Output of a DFT surrogate for possibly hypothetical materials

With ML-r2SCAN+rVV10, we obtain for Fr2TlGaF6 (P-1, triclinic) (remark: without LO-TO splitting) a top zone-centre optical mode of 510 1/cm. With ML-r2SCAN+rVV10, we obtain for NaErCl4 (P2/c, monoclinic) (remark: without LO-TO splitting) a top zone-centre optical mode of 300 1/cm. Calculations on CaMg14ZnO16 (P4/mmm, tetragonal) with ML-r2SCAN+U (remark: without LO-TO splitting) yield a top zone-centre optical mode of 655 1/cm. Calculations on Ba6Sr6Te3N4O3 (I4/mmm, tetragonal) with ML-r2SCAN+rVV10 (remark: without LO-TO splitting) yield a top zone-centre optical mode of 482 1/cm. Calculations on La8Y5Ge5Sb4 (Amm2, orthorhombic) with ML-r2SCAN meta-GGA (remark: without LO-TO splitting) yield a top zone-centre optical mode of 184 1/cm. Calculations on RbPt2F5 (Imma, orthorhombic) with ML-r2SCAN meta-GGA (remark: without LO-TO splitting) yield a top zone-centre optical mode of 565 1/cm. Calculations on K8NbPbAs5 (C2/c, monoclinic) with ML-r2SCAN meta-GGA (remark: without LO-TO splitting) yield a top zone-centre optical mode of 280 1/cm. Calculations on BaMnSi (Pnma, orthorhombic) with ML-r2SCAN meta-GGA (remark: without LO-TO splitting) yield a top zone-centre optical mode of 276 1/cm. Calculations on GdCo2Ge2 (I4/mmm, tetragonal) with ML-r2SCAN meta-GGA (remark: without LO-TO splitting) yield a top zone-centre optical mode of 280 1/cm. Calculations on Ac2O2(SO4) (C2/c) with ML-HSE06 hybrid DFT (remark: without LO-TO splitting) yield a top zone-centre optical mode of 1171 1/cm. Calculations on Ba4AlIn2GaSe10 (R3c) with ML-r2SCAN+rVV10 (remark: without LO-TO splitting) yield a top zone-centre optical mode of 373 1/cm. Calculations on Mn8RuN5F12 (Cm) with ML-r2SCAN meta-GGA (remark: without LO-TO splitting) yield a top zone-centre optical mode of 876 1/cm.